Estimates, from a fitted model

For each compound: ML-estimated thermal conductivity λ [W/(m K)]; ML-estimated highest phonon frequency [meV]; ML-estimated volume per atom [Å³]
Ce3ZrTe5 0.89 21.3 30.3
MgBiPt 31.2 25.8 21.9
NaLu(WO4)2 2.85 115 12.21
Sm3Al5O12 8.3 107 11.13
CrGe2 3.87 33.3 14.39
tetragonal KZnBi (P4/nmm, #129) 1.75 20.9 31.3
CsK2Ga3Sb4 1.36 28.1 33.3
Mn5Ga2Sb6 8.3 27.0 22.6
Eu(BSe2)2 2.41 89.1 21.8
SrSnBiS3F 0.73 44.5 23.8
AgSn0.92Sb0.08Se2 0.433 22.8 24.2
tetragonal Ge3CdP4 (I-42m, #121) 5.8 47.0 21.1
Mn(SnSe2)2 0.99 26.9 25.4
BSbH6 2.15 338 12.18
RbInTe2 0.94 22.2 36.9
VAg3Se4 0.75 42.5 26.4
CsEu(WO4)2 2.84 118 14.92
Ag2As2InNaSe6 0.327 32.5 24.5
monoclinic PdSnSe3 (C2/m, #12) 3.43 30.8 24.7
Hg0.34Cd0.66Te 1.09 19.4 33.5
HgI0.3Cl0.7 0.408 33.4 29.5
KTlS2 1.00 39.5 26.5
LiEu2IrPd6 16.2 33.7 16.88
P2Au 2.69 60.1 18.55
neodymium pyrogermanate 2.21 105 13.26
Li2YErI8 0.51 29.4 36.6
Pr6Cd2CuIr6O24 2.36 83.9 12.91
Cu1.92O0.96P0.006N0.114 2.78 93.2 13.13
Rb3RuBr6 0.62 28.0 34.7
monoclinic CrSn2F6 (P2_1/c, #14) 1.36 71.1 15.85
K9BiTe6 0.65 20.1 40.1
Co2.99Ni0.01Sn2S2 2.31 48.5 15.56